compound & space group & method & remark & estimated lowest direct bandgap including spin-orbit interaction [eV] \\
\hline
CsRbSnCl₆ & #149 & ML-HSE06 hybrid DFT & - & 4.6 \\
K4TlF5 & I4 & ML-HSE06 hybrid DFT & - & 5.5 \\
CsBaSCl & #166 & ML-r²SCAN+rVV10 & - & 3.2 \\
Sb₂H₁₀Cl₂N₂Pt & #128 & ML-HSE06 hybrid DFT & - & 2.3 \\
Pm₆Th₃In₈S₂₁ & #62 & ML-r2SCAN meta-GGA & 4f levels left out & 0.8 \\
RbPaS₃ & #221 & ML-HSE06 hybrid DFT & - & 1.9 \\
Ca₂(SeO₄)(TeO₃)₂ & #15 & ML-r2SCAN meta-GGA & - & 4.2 \\
Rb2SnI5Cl & I4mm & ML-r²SCAN+rVV10 & - & 0.4 \\
Al6CdSb5P3 & P-1 & ML-HSE06 hybrid DFT & - & 1.2 \\
C6H16N2O6P2Sn & C2/c & ML-r²SCAN+rVV10 & - & 5.1 \\
AcOI & #129 & ML-r²SCAN+rVV10 & - & 4.0 \\
Tl₂NaBiF₆ & #225 & ML-HSE06 hybrid DFT & - & 4.6 \\
PbLaO₂Br & #63 & ML-HSE06 hybrid DFT & - & 3.9 \\
NH₄BWS₄ & #82 & ML-HSE06 hybrid DFT & - & 2.6 \\
C₁₀Cu₈HgO₂N₂S₂ & #15 & ML-r²SCAN+rVV10 & - & 0.8 \\
Cs₃LiMgAu₃Br₂₁ & #2 & ML-r²SCAN+rVV10 & - & 1.5 \\